ML-r2SCAN+rVV10 predicts that Y3BiO6 in R-3 has a bulk modulus of 143 GPa.
ML-r²SCAN predicts that amorphous Al68Zn32 oxide (remark: a learned potential made the glass) has a static dielectric constant of 9.
ML-r2SCAN+rVV10 with HSE06 band edges gives P4132 Ta3Al2C(110) on Fm-3m SrO(100), fit 2 (remark: this method failed a lab check) an electron barrier of 0.7 eV.
ML-r²SCAN predicts that monoclinic Cu5Ca4Si3 in Cm has a formation energy of -0.4 eV per atom.